Crystal  Symmetry  Case  Method  Remark  Result
Fe3Mg4Se7  No. 59  -  ML-r²SCAN  -  bulk elastic modulus 57 GPa
CuNbO3  No. 12  substitutional tungsten impurity at the niobium site (W(Nb))  ML-DD-RSH-CAM  further charges may be stable  (+/0) level relative to the valence band maximum 1.96 eV